Estimates for ideal, clean interfaces

We ran ML-estimated r2SCAN+rVV10 on orthorhombic PdSi(101) on cubic Ge(111) (remark: this method failed a lab check: work of separation) and found that its work of separation is 1.91 J/m². When Td-WTe$_2$(001) on rhombohedral InSe(0001) is calculated with ML-estimated r2SCAN+rVV10 (remark: this method failed a lab check: work of separation), the work of separation is 0.25 J/m². We ran ML-estimated r2SCAN+rVV10 on P-6m2 ZrTe(11-20) on Pnma SrSnO3(010) (remark: this method failed a lab check: work of separation) and found that its work of separation is 2.35 J/m². When tetragonal FeNi(001) on tetragonal AlGaAs$_2$(001) [zincblende (100)] is calculated with ML-estimated r2SCAN+rVV10 (remark: this method failed a lab check: work of separation), the work of separation is 2.27 J/m². When cubic BaNbO$_3$(110) on fcc Ag(110) is calculated with ML-estimated r2SCAN+rVV10, the work of separation is 1.19 J/m². We ran ML-estimated r2SCAN+rVV10 on the interface between Hf(0001) and C-terminated WC(0001) (remark: this method has passed no lab check, and failed one on pairs that react) and found that its work of separation is 8.07 J/m². We ran ML-estimated r2SCAN+rVV10 on P213 PdGa(110) on Pm-3m TlBr(110) (remark: this method failed a lab check: work of separation) and found that its work of separation is 0.86 J/m². We ran ML-estimated r2SCAN+rVV10 on cubic K$_2$Se(110) on orthorhombic GaO$_2$H(100) and found that its work of separation is 0.53 J/m².